Learned estimates of DFT results for known or invented materials (not simulated directly):

When K3Na3Bi2 [P-3m1] is calculated with ML-r2SCAN+rVV10 and r2SCAN, the hole–LO-phonon Fröhlich coupling α_h is 1.98. When Ba2NdSbO6 [P2_1/c] is calculated with ML-DFT (r2SCAN), the hole–LO-phonon Fröhlich coupling α_h is 6.1. We ran ML-r2SCAN+rVV10 and r2SCAN on BaMgTeS [Cmmm] and found that its hole–LO-phonon Fröhlich coupling α_h is 2.12. We ran ML-DFT (r2SCAN) on Cu2CdSiSe4 [Pmn21] and found that its hole–LO-phonon Fröhlich coupling α_h is 0.59. We ran ML-r2SCAN+rVV10 and r2SCAN on VTe4Ru [Ama2] and found that its hole–LO-phonon Fröhlich coupling α_h is 0.33. When Nb3VBiRh3S16 [C2/c] is calculated with ML-DFT (r2SCAN), the hole–LO-phonon Fröhlich coupling α_h is 0.72. We ran ML-r2SCAN+rVV10 and r2SCAN on HgAs2 [I4122] and found that its hole–LO-phonon Fröhlich coupling α_h is 0.311. We ran ML-DFT (r2SCAN) on Hf2Mg3ZrN6 [P-3] and found that its hole–LO-phonon Fröhlich coupling α_h is 1.30. We ran ML-r2SCAN+rVV10 and r2SCAN on Cd5P2I4 [Cm] and found that its hole–LO-phonon Fröhlich coupling α_h is 2.17. We ran ML-DFT (r2SCAN) on Rb2Zn3S4 [Ibam] and found that its hole–LO-phonon Fröhlich coupling α_h is 3.6. When Cu2MgSiSe4 [I-42m] is calculated with ML-DFT (r2SCAN), the hole–LO-phonon Fröhlich coupling α_h is 0.51. When TmOCl [P4/nmm] is calculated with ML-r2SCAN+rVV10 and r2SCAN, the hole–LO-phonon Fröhlich coupling α_h is 4.6. We ran ML-DFT (r2SCAN) on NaSeP3O9 [P-6c2] and found that its hole–LO-phonon Fröhlich coupling α_h is 7.8. We ran ML-DFT (r2SCAN) on Sr2Ge5N8 [Cc] and found that its hole–LO-phonon Fröhlich coupling α_h is 4.3. We ran ML-DFT (r2SCAN) on AgAl3Sb2Se2 [P-4m2] and found that its hole–LO-phonon Fröhlich coupling α_h is 0.44. We ran ML-DFT (r2SCAN) on HoGaO4 [I41/amd] and found that its hole–LO-phonon Fröhlich coupling α_h is 4.7.